# Estimates from a network trained on simulations for materials that may not exist (not calculations)

We ran ML-r2SCAN+U on BaMnPO4ClF (P2_1/c, monoclinic) and found that its largest sphere-integrated spin magnetisation is 3.4 μ_B.
When Fe2CaSr3O9 (P6_3/mmc, hexagonal) is calculated with ML-r2SCAN+U, the largest sphere-integrated spin magnetisation is 2.5 μ_B.
When Ir2Sb5Cu (I4/mmm, tetragonal) is calculated with ML-DFT-r2SCAN, the largest sphere-integrated spin magnetisation is 0.3 μ_B.
We ran ML-DFT-r2SCAN on CrCa2KFr2TeH8 (P-1, triclinic) and found that its largest sphere-integrated spin magnetisation is 2.4 μ_B.
When ZnPt4U (F-43m, cubic) is calculated with ML-DFT-r2SCAN, the largest sphere-integrated spin magnetisation is 2.0 μ_B.
We ran ML-r2SCAN+U on Mo2TiSr3O9 (C2, monoclinic) and found that its largest sphere-integrated spin magnetisation is 1.0 μ_B.
When TiMoB3 (Cmcm) is calculated with ML-DFT-r2SCAN, the largest sphere-integrated spin magnetisation is 0.3 μ_B.
We ran ML-r2SCAN+U on V4LaCa3O12 (Pm, monoclinic) and found that its largest sphere-integrated spin magnetisation is 1.0 μ_B.
We ran ML-DFT-r2SCAN on CoMgSb (P4/nmm, tetragonal) and found that its largest sphere-integrated spin magnetisation is 1.2 μ_B.
When PdCo3Zr6Hf2 (Ama2, orthorhombic) is calculated with ML-DFT-r2SCAN, the largest sphere-integrated spin magnetisation is 1.1 μ_B.
We ran ML-DFT-r2SCAN on Y2CoPd4Ga3 (P-4m2) and found that its largest sphere-integrated spin magnetisation is 2.0 μ_B.
When BaCoRhGe2 (I-4m2) is calculated with ML-DFT-r2SCAN, the largest sphere-integrated spin magnetisation is 0.8 μ_B.
We ran ML-DFT-r2SCAN on ScCoCr2 (I4/mmm, tetragonal) and found that its largest sphere-integrated spin magnetisation is 2.6 μ_B.
We ran ML-DFT-r2SCAN on Pt4ZnCu3 (Pmma, orthorhombic) and found that its largest sphere-integrated spin magnetisation is 0.3 μ_B.
We ran ML-r2SCAN+rVV10 on Pt4CuSb3 (P6/mmm) and found that its largest sphere-integrated spin magnetisation is 0.3 μ_B.
We ran ML-DFT-r2SCAN on Ir3Zn2Ti4Hf2La13 (Cmm2, orthorhombic) and found that its largest sphere-integrated spin magnetisation is 0.7 μ_B.
We ran ML-DFT-r2SCAN on UIn2Se3 (Cmmm, orthorhombic) and found that its largest sphere-integrated spin magnetisation is 2.1 μ_B.
When MnCa2ZnSe4 (Cmcm, orthorhombic) is calculated with ML-r2SCAN+rVV10, the largest sphere-integrated spin magnetisation is 4.3 μ_B.
When IrFe4Rh5 (P4/mmm, tetragonal) is calculated with ML-DFT-r2SCAN, the largest sphere-integrated spin magnetisation is 3.4 μ_B.
We ran ML-DFT-r2SCAN on SrCrPdGe2 (I-4m2) and found that its largest sphere-integrated spin magnetisation is 3.3 μ_B.
We ran ML-DFT-r2SCAN on Rh8Pd8V7Nb8Mg (Amm2, orthorhombic) and found that its largest sphere-integrated spin magnetisation is 1.4 μ_B.
We ran ML-DFT-r2SCAN on Ir12Al7Zr4F (P4/mmm, tetragonal) and found that its largest sphere-integrated spin magnetisation is 0.3 μ_B.
We ran ML-r2SCAN+U on Pb2Os3CuSr2O12 (I4/mmm, tetragonal) and found that its largest sphere-integrated spin magnetisation is 1.0 μ_B.
We ran ML-DFT-r2SCAN on Ir6Cr5Zr (P2/m, monoclinic) and found that its largest sphere-integrated spin magnetisation is 2.7 μ_B.